Every entry in this file is a machine-learned estimate of what the listed functional would return, not a calculated or measured result. Some random noise has been added.

For Co on Si's site next to Fe on Si's site in diamond cubic Si (Fd-3m), we find the surrogate HSE06 hybrid DFT binding energy E_b (neutral defects, energy released on pairing) to be 1.3 eV.
The predicted impurity-modified work of separation for Ni (001) deposited over a sheet density of 6.6e14 C atoms per cm² on TiO2-ended SrTiO3 (001) (cubic perovskite structure) (remark: not checked against measurements), using surrogate r2SCAN meta-GGA, is 0.8 J m⁻².
The surrogate HSE06 hybrid DFT result for the binding energy (positive if they attract) (between neutral defects) of Au on Si's site next to O on Si's site in zinc-blende SiGe (F-43m, an ordered alloy) is about 1.2 eV.
Evaluating the binding energy (> 0 is attractive) for neutral defects for a nearest-neighbor Ag_{i}–Fe_{Ge} pair in germanium with surrogate HSE06 hybrid DFT gives 1.79 eV.
Based on surrogate r2SCAN meta-GGA, the work of separation (relaxed separated slabs minus the joined interface, per unit area, with the impurity on its preferred side) for Mg (0001)/Hf-ended SrHfO3 (101) (orthorhombic perovskite structure) with C at a coverage of 1/3 ML between film and substrate (remark: not checked against measurements) is estimated at 1.0 J m⁻².
For Be on Mo's site next to interstitial Mn in 2H-MoS2 (P63/mmc), we find the surrogate HSE06 hybrid DFT pair binding energy for neutral pair from neutral constituents (positive means attraction) to be 3.3 eV.
